Learned estimates of DFT results for possibly hypothetical materials (not simulated directly).

ML-r2SCAN meta-GGA run on amorphous Pt71Zr20Al9 (remark: a learned potential made the glass; the modulus is about 15% above a fully relaxed glass's) finished: tensile modulus = 124 GPa
ML-r2SCAN meta-GGA run on amorphous W56Al44 (remark: a learned potential made the glass; the modulus is about 15% above a fully relaxed glass's) finished: tensile modulus = 189 GPa